Output of a DFT surrogate for possibly hypothetical materials

non-crystalline Ta₀.₄₁Si₀.₃₅Y₀.₁₈Sc₀.₀₆O₁.₅₉₅N₀.₃₂₇ was studied in ML-r²SCAN (remark: a learned potential made the glass), where its estimated gap with tail states equals 3.11 eV.

Within ML-r²SCAN, tetragonal AlPt₂YZn (I4̄m2, tetragonal) is found to have an energy of formation of -1.04 eV per atom.

orthorhombic InIr₆Zr₅ (Immm, orthorhombic) was studied in ML-r²SCAN, where its plasma frequency equals 3.76 eV.

Within ML-r2SCAN and HSE06, triclinic Li₁₆O₁₈Sn₅ (P1̄, triclinic) is found to have a static permittivity of 12.3.

amorphous Si62B38 oxynitride with 55% N was studied in ML-r²SCAN (remark: a learned potential made the glass), where its static dielectric constant equals 5.53.

non-crystalline 46.6HfO₂-39.8PbO-13.6Al₂O₃ (mol%) was studied in ML-r2SCAN+rVV10 (remark: a learned potential made the glass), where its density equals 7.85 g/cm³.

Within ML-r²SCAN, trigonal AgB₅O₁₁Sr₃ (P3₂, trigonal) is found to have an estimated band gap of 3.56 eV.

Within ML-r²SCAN, iron in silver at 550 K is found to have a free energy of segregation to grain boundaries of -0.10 eV.

Within ML-r2SCAN with HSE06 band edges, a Cl_O center in double perovskite Ba₂MoO₆Zn (remark: further charges may be stable) is found to have a transition level above valence band (+1/0) of 3.00 eV.

triclinic strontium pyrovanadate (P1, triclinic) was studied in ML-r2SCAN, quasi-harmonic to first order, where its mean linear thermal expansion at 300 K by r2SCAN equals 11.9 10⁻⁶/K.

triclinic MgO₁₂Ta₄V (P1, triclinic) was studied in ML-r2SCAN+rVV10, where its hole mass equals 21.4 m_e.

GaAs0.8125P0.1875/Al0.4375Ga0.5625As0.25Sb0.75 on GaAs(001) was studied in ML-HSE06 with spin–orbit coupling (remark: this method failed a lab check), where its hole barrier from the first layer into the second equals -0.80 eV.

Within ML-r2SCAN+D3, non-crystalline Si₁₉As₁₇S₆₄ (remark: a learned potential made the glass) is found to have a formation energy of -0.39 eV/atom.

Within ML-r²SCAN, Re₃Pt on an a-Al₂O₃ substrate (remark: a learned potential made the glass) is found to have a unrelaxed work of separation of 1.75 J/m².

Na4Ga5Al2BaP8 (P1) was studied in ML-HSEsol, where its energy of formation equals -0.58 eV per atom.

tetragonal Ga₄Ir₃La₂Pd (P4̄m2, tetragonal) was studied in ML-r²SCAN, where its plasma frequency equals 3.83 eV.

monoclinic K₂Se₂SnSr₉Te₉ (P2₁/m, monoclinic) was studied in ML-r²SCAN (remark: without LO-TO splitting), where its top optical phonon equals 165 cm⁻¹.

Within ML-r2SCAN+rVV10, monoclinic N₃O₉Sm (P2₁/c, monoclinic) is found to have a mean electron mass of 4.2 electron masses.

A Se_Zr center in trigonal ordered ZrSe₀.₅S₁.₅ (P3m1, trigonal) was studied in ML-r2SCAN+rVV10 with HSE06 band edges (remark: further charges may be stable), where its transition level above valence band (+1/0) equals 0.26 eV.

Within ML-r2SCAN+rVV10, amorphous Si38Al34Ni28 oxide (remark: a learned potential made the glass) is found to have a formation energy of -2.78 eV/atom.

Within ML-r2SCAN with HSE06's shift, amorphous Ti23Ge22Se55 (remark: a learned potential made the glass; this method failed a lab check) is found to have an estimated Tauc gap of 1.46 eV.

PbBeMnO4 (Imma) was studied in ML-HSE06, where its estimated band gap equals 0.38 eV.

Within ML-r2SCAN+rVV10, monoclinic tin(IV) sulfide(001) surface (C2, monoclinic) (from the bulk band edges) is found to have an ionization potential of 6.76 eV.

Within ML-r²SCAN, an amorphous SiO₂–HfO₂ dielectric stack incorporating a layer of Sc–Tl–O with cation fractions of 50% Sc and 50% Tl (remark: a learned potential made the glass; this method failed a lab check; the HfO2 is largely crystalline) is found to have a threshold shift of -0.715 V.